Estimates from a network trained on simulations (not first-principles results):

Calculations on Y5Th3Ge6 (space group P1) with ML-r2SCAN yield an E_f of -0.91 eV/atom.

With ML-r2SCAN, we obtain for LaErPF (space group P4/nmm) a bulk modulus B of 82 GPa.

Calculations on TlAg5Pd2AuF18 (space group R-3) with ML-HSE06+D3 yield an estimated VBM–CBM gap of 0.95 eV.

Calculations on non-crystalline tantalum hafnium strontium scandium oxide (Hf/(Ta+Hf+Sr+Sc) = 0.17, Sr/(Ta+Hf+Sr+Sc) = 0.14, Sc/(Ta+Hf+Sr+Sc) = 0.05) with ML-r²SCAN+rVV10 (remark: a learned potential made the glass) yield a modulus of elasticity of 94 GPa.

With ML-r²SCAN+rVV10, we obtain for the LiC(011) (Immm)/In2O3(100) (Ia-3) interface (remark: this method failed a lab check) a work of separation W_sep of 1.52 J/m².

Calculations on ScAs on CdS(000-1) with ML-r2SCAN yield an interface energy E_int of -0.67 J/m².

With ML-r2SCAN, we obtain for Dy2Cu(SO4)2(TeO3)2 (space group No. 2) (at a temperature of 300 K) an isotopically pure lattice thermal conductivity of 2.21 W/m-K.

With ML-r2SCAN, we obtain for PbRe on top of a-ZrO2 (remark: a learned potential made the glass) a work per unit area to separate the interface without relaxation of 0.25 J/m².

Calculations on K2Sr2(SO4)3 (space group No. 199) with ML-HSE06 (remark: without LO-TO splitting) yield a maximum zone-center phonon frequency (no LO-TO splitting) of 1202 cm^-1.

Calculations on P21/c Pd7Se2(10-1) on Pnma YScO3(100) with ML-r²SCAN+rVV10 with HSE06 band edges (remark: this method failed a lab check) yield a Schottky barrier to the conduction band of 3.49 eV.

With ML-r2SCAN, we obtain for Lu8Ta8Sn7Ge (space group No. 123) an estimated VBM–CBM gap of 0.00 eV.

With ML-r2SCAN, we obtain for amorphous Si90Mg7Ti3 oxynitride with 34% N (remark: a learned potential made the glass) a ΔE_form of -2.19 eV/atom.

With ML-r2SCAN, we obtain for ZrPt2 (space group Cmcm) a bulk modulus B of 200 GPa.

With ML-r²SCAN with HSE06's shift, we obtain for amorphous As6Sb6Te88 (remark: a learned potential made the glass; this method failed a lab check) an estimated optical gap E_opt from Tauc extrapolation of 0.49 eV.

With ML-r²SCAN+rVV10, we obtain for amorphous Ti30Te70 (remark: a learned potential made the glass) a ρ of 5.24 g/cm³.

With ML-r2SCAN, we obtain for the (010) surface plane of ordered NbGa0.25Al0.75 (space group No. 28) an electron work function of 4.36 eV.